Crystal	Symmetry	System	Method	Remark	Result
Na2YInCl6	Fm-3m	-	ML-HSE06 hybrid DFT	-	estimated band gap E_g 4.41 eV
Ga3NiY (101)	Pnma	-	ML-r2SCAN meta-GGA	-	E_vac − E_F 3.93 eV
KSeO3I	P21/c	-	ML-HSE06 hybrid DFT	-	estimated band gap E_g 3.88 eV
MgTe3	P-421m	(100) surface	ML-r2SCAN meta-GGA	-	surface energy per unit area 0.20 J/m2
SrTeO3	C2	interstitial Te, in the growth that favours it most	ML-r2SCAN with HSE06 band edges	further charges may be stable	ΔH_f (E_F = E_VBM + E_g/2) 2.93 eV
Na9CeTe6	Aea2	-	ML-r2SCAN+rVV10	-	B_0 22.5 GPa
Cs2Te	Fm-3m	interstitial Te (Te_i)	ML-r2SCAN+rVV10 with HSE06 band edges	further charges may be stable	(-/0) level relative to the valence band maximum 1.93 eV
Sc6C2Bi3 (101)	I4/mmm	-	ML-r2SCAN meta-GGA	-	E_ad of H using r²SCAN -1.08 eV
antifluorite Ir2P(111) grown on trigonal CaMg2As2(0001), coincidence cell 2	-	-	ML-r2SCAN+rVV10	this method failed a lab check	ideal work of separation 1.78 J/m2
PtAuSn2	Pmmn	-	ML-r2SCAN meta-GGA	-	room-temperature resistivity 14.2 μΩ-cm
TaLaTe4 (2L)	-	-	ML-r2SCAN+rVV10	this method failed a lab check	W_sep 0.308 J/m2
YBeCsSe3	Fdd2	-	ML-r2SCAN+rVV10	-	effective mass of a hole (m*_h) 0.88 m0